Crystal, Space group, Method, Remark, Predicted E_gap [eV]
CrSc2Se4S2, P3m1, ML-r2SCAN+rVV10, -, 0.00
triclinic GaZnCd2Si2As5S, "P1, triclinic", ML-r2SCAN, -, 1.33
hexagonal Rb4GeO4, "P-62m, hexagonal", ML-r2SCAN, -, 3.07
PBr3, Pnma, ML-r2SCAN+rVV10, -, 3.23
monoclinic HSrBO3, "P2_1/c, monoclinic", ML-r2SCAN, -, 5.40
triclinic Pr2Ge2S7, "P-1, triclinic", ML-r2SCAN, 4f levels left out, 2.26
monoclinic Bi5GdFe5, "Cm, monoclinic", ML-r2SCAN, -, 0.00
orthorhombic HfCu2CaO4, "Pnnm, orthorhombic", ML-r2SCAN+rVV10, -, 2.49
Si6H2NO2F5, P21, ML-r2SCAN+rVV10, -, 3.15
tetragonal ScNiTeO6, "P4_2nm, tetragonal", ML-r2SCAN+U, -, 0.48
orthorhombic Au4Mg2Y3, "Amm2, orthorhombic", ML-r2SCAN, -, 0.00
orthorhombic GaMnSi, "Fdd2, orthorhombic", ML-r2SCAN, -, 0.42